Estimates, from a fitted model

# ML-estimated enthalpy of formation from the elements [eV/atom]; ML-estimated compression modulus [GPa]
ZrPbO4 -2.35, 170
K3AlH6 -0.32, 22
Mn5Sb4S14 -0.59, 37
Ti3C2 -0.90, 190
Ba2TlO2 -2.18, 48
Li2MnH2F6 -2.60, 44
Rb3BN2 -0.55, 29
Mn2Bi 0.03, 45